amorphous Co62Ni26B12 (at.%) by ML-r2SCAN meta-GGA (remark: a learned potential made the glass) → mass density (ρ) 8.61 g/cm3
Sn2Ca3Se7 (#173) by ML-r2SCAN+rVV10 → conduction-band effective mass 0.58 m_0
Al4RhYGe2 (#166) by ML-r2SCAN meta-GGA → bulk modulus B 96 GPa
In2ZnAgS4 (#21) by ML-r2SCAN meta-GGA → ΔEf -0.61 eV atom⁻¹
IrCo2Cr(113) surface (#40) by ML-r2SCAN+rVV10 → WF 4.88 eV
P impurity in Mo at T = 900 K by ML-r2SCAN meta-GGA → grain-boundary segregation free energy ΔG_seg -1.75 eV
a-TmO0.91N0.39 on AlGaAs2 by ML-r2SCAN with hybrid band edges (remark: a learned potential made the glass; this method failed a lab check; 4f levels left out) → conduction band offset (Tm1O0.91N0.39 relative to AlGaAs2) 0.77 eV
Sc2Tc2O7 (Fd-3m), Tc on Sc's site, in the growth that favours it most by ML-r2SCAN with HSE06 band edges (remark: further charges may be stable) → defect formation energy with EF halfway between the VBM and CBM 0.94 eV
Ca3BeCu2Ir3Ru3 (P4/mmm) by ML-r2SCAN meta-GGA → G 47.2 GPa
Si (001) with a Ti2Ga overlayer, with segregated Ag by ML-r2SCAN with HSE06 band edges (remark: this method failed a lab check) → ΦBn 0.33 eV
Si0.46875Ge0.40625Sn0.125/In0.125Al0.0625Ga0.8125As heterojunction, coherently strained to (110)-oriented Ge by ML-HSE06 + SOC (remark: this method failed a lab check) → valence band step from In0.125Al0.0625Ga0.8125As to Si0.46875Ge0.40625Sn0.125 0.37 eV
InAs (001) with a C49-TiSi2 overlayer by ML-r2SCAN meta-GGA → interfacial energy 0.71 J/m²